Approximate values from a learned model (not calculations).

RbPdBr3 in Ibam by ML-r²SCAN+rVV10 and r²SCAN => maximum IR mode intensity 53 km/mol
Tb4SnAu2O9 in P-421c by ML-DFT (r2SCAN) => maximum IR mode intensity 2881 km/mol
Ta$_3$TiO$_9$ in P4/mmm, no. 123 by ML-r²SCAN+U and HSE06 => maximum IR mode intensity 5594 km/mol
Al$_4$B$_6$O$_{15}$ in R3, no. 146 by ML-DFT (r2SCAN) => maximum IR mode intensity 4373 km/mol
Zn$_2$HgCd$_2$Se$_5$ in I-4m2, no. 119 by ML-r²SCAN+rVV10 and r²SCAN => maximum IR mode intensity 569 km/mol
Ti$_2$HfSr$_3$P$_6$O$_{24}$ in P-1, no. 2 by ML-r²SCAN+U and HSE06 => maximum IR mode intensity 4689 km/mol
Sb$_2$SeO$_7$ in Pmn2$_1$, no. 31 by ML-r²SCAN+rVV10 and r²SCAN => maximum IR mode intensity 1191 km/mol
CsSbF$_6$ in Ia-3, no. 206 by ML-DFT (r2SCAN) => maximum IR mode intensity 505 km/mol
Hg$_3$TeSeF$_2$ in I2$_1$3, no. 199 by ML-r²SCAN+rVV10 and r²SCAN => maximum IR mode intensity 480 km/mol
SiAsO$_4$F in Pnma, no. 62 by ML-DFT (r2SCAN) => maximum IR mode intensity 1059 km/mol
W$_2$Na$_2$O$_7$ in Imma, no. 74 by ML-DFT (r2SCAN) => maximum IR mode intensity 3095 km/mol
BaV2O2F8 in C2/m by ML-r²SCAN+rVV10 and r²SCAN => maximum IR mode intensity 1152 km/mol
Sr2YAsO6 in C2 by ML-r²SCAN+U and HSE06 => maximum IR mode intensity 1051 km/mol
LiNiSbO4 in Pmc21, orthorhombic by ML-r²SCAN+U and HSE06 => maximum IR mode intensity 679 km/mol
Mg$_2$Sr$_2$P$_3$ in C2/m, no. 12 by ML-r²SCAN+rVV10 and r²SCAN => maximum IR mode intensity 620 km/mol
Rb2KHg2F7 in I4/mmm, tetragonal by ML-DFT (r2SCAN) => maximum IR mode intensity 780 km/mol
ThCeSr$_2$P$_4$ in P2/m, no. 10 by ML-r²SCAN+rVV10 and r²SCAN => maximum IR mode intensity 2011 km/mol
BaAs in P-62m, no. 189 by ML-r²SCAN+rVV10 and r²SCAN => maximum IR mode intensity 108 km/mol
YBr$_3$ in I4/m, no. 87 by ML-DFT (r2SCAN) => maximum IR mode intensity 288 km/mol
Nb$_2$Ra$_6$O$_{11}$ in P1, no. 1 by ML-DFT (r2SCAN) => maximum IR mode intensity 2183 km/mol
ScLiTe$_2$ in P-3m1, no. 164 by ML-r²SCAN+rVV10 and r²SCAN => maximum IR mode intensity 1453 km/mol
TaLuO$_4$ in P2/c, no. 13 by ML-DFT (r2SCAN) => maximum IR mode intensity 1226 km/mol
VTcAg2P2O10 in P1 by ML-r²SCAN+U and HSE06 => maximum IR mode intensity 2900 km/mol
Sr2BiGaS5 in Cmc21 by ML-DFT (r2SCAN) => maximum IR mode intensity 695 km/mol
Y$_2$BO$_3$F$_3$ in P-1, no. 2 by ML-DFT (r2SCAN) => maximum IR mode intensity 1123 km/mol
Sr2GaSbO6 in Fm-3m by ML-DFT (r2SCAN) => maximum IR mode intensity 2850 km/mol
RuSr$_3$LiO$_6$ in R-3c, no. 167 by ML-r²SCAN and HSE06 => maximum IR mode intensity 2087 km/mol
NbSrF$_7$ in P2$_1$/m, no. 11 by ML-DFT (r2SCAN) => maximum IR mode intensity 580 km/mol
LiVPO4 in Pnma by ML-r²SCAN+U and HSE06 => maximum IR mode intensity 889 km/mol
Al$_3$FeBa$_2$O$_8$ in P2$_1$, no. 4 by ML-r²SCAN+U and HSE06 => maximum IR mode intensity 963 km/mol
tetragonal CdAg$_2$I$_4$ in I-42m, no. 121 by ML-r²SCAN+rVV10 and r²SCAN => maximum IR mode intensity 139 km/mol
Sb$_2$CoSnO$_6$ in P2$_1$/c, no. 14 by ML-r²SCAN+U and PBEsol+U => maximum IR mode intensity 1139 km/mol